Formula; Space group; System; Functional; Remark; Result
W2Rh; I4/mmm; (116) surface; ML-r²SCAN; -; vacuum work function 4.42 eV
La10Mo3O24; C2; hydrogen at an interstitial site; ML-HSE; further charges may be stable; acceptor ionization energy (0/-) 3.48 eV
two-layer WLi2S4 slab; -; -; ML-r²SCAN+rVV10; this method failed a lab check; work of separation W_sep 0.183 J/m²
gallium arsenide/Al0.125Ga0.875As0.125P0.875 heterojunction grown on AlAs0.25P0.75(001); -; -; ML-HSE06 with spin–orbit coupling; this method failed a lab check; VBO (GaAs − Al0.125Ga0.875As0.125P0.875) 0.60 eV
Zr2Zn2Sn; Immm; (010)-oriented surface; ML-r²SCAN; -; vacuum work function 4.36 eV
tantalum(110)/W-terminated ditungsten boride (001) stack; -; -; ML-r²SCAN+rVV10; this method failed a lab check; W_sep 5.77 J/m²
InGaTe3; P21/c; -; ML-r²SCAN+rVV10; -; effective hole mass 0.77 m_0
Al3PSe3; Cmc21; phosphorus vacancy; ML-HSE; further charges may be stable; acceptor ionization energy (0/-) 1.47 eV
W20.5Bi7.2O72.3 glass; -; -; ML-r²SCAN; a learned potential made the glass; dielectric constant κ (static) 14.3
In2AlNi; P63/mmc; (11-20)-oriented surface; ML-r²SCAN; -; specific surface energy 0.84 J/m²
Ca4Te3Se; P2/c; -; ML-r²SCAN+rVV10; -; effective hole mass 0.61 m_0
Sc impurity in Cu at T = 650 K; -; -; ML-r²SCAN; -; free energy of solute segregation to grain boundaries -0.81 eV